# Surrogate-model predictions for known or invented materials (not first-principles results)

cubic NbMnF₆ (space group Fm-3m, #225), T/K = 300 by ML-r2SCAN+U → isotopically pure lattice thermal conductivity 2.42 W m⁻¹ K⁻¹
a-La₀.₆₉Sr₀.₂₆Si₀.₀₅O₁.₃₉₅ by an ML model of a learned potential → ρ_mass 5.36 g cm⁻³
F-43m InSb(110) on Pnnm FeP2(101) by ML-r2SCAN+rVV10 with HSE06 band edges → VBO (InSb − FeP₂) 0.40 eV
interface of In₀.₄₃₇₅Al₀.₅₆₂₅As₀.₃₇₅Sb₀.₆₂₅ with GaSb, strained to InAs (110) by ML-HSE06 + spin-orbit coupling (remark: this method failed a lab check) → CBO (GaSb − In₀.₄₃₇₅Al₀.₅₆₂₅As₀.₃₇₅Sb₀.₆₂₅) -0.07 eV
monoclinic Al₄SrO₇ (space group C2/c, #15), iron incorporated on the aluminum sublattice by an ML model of the study of a defect (r2SCAN, against HSE06's band edges) (remark: further charges may be stable) → defect formation energy at mid-gap under the most favorable growth conditions 0.54 eV
monoclinic TlMn₂Cs₃AsI₁₁ (space group C2/m, #12) by ML-r2SCAN+U+rVV10 → hole effective mass mp* 0.86 mₑ
rhombohedral NiHg₂TeO₆ (space group R-3, #148), neutral oxygen monovacancy, O-rich regime by ML-r2SCAN meta-GGA → formation energy 2.30 eV
cubic RhBiSe (space group P2₁3, #198), sulfur incorporated on the selenium sublattice, optimal growth conditions for forming the defect by ML-r2SCAN with HSE06 band edges (remark: further charges may be stable) → E_form (EF at midgap) 0.10 eV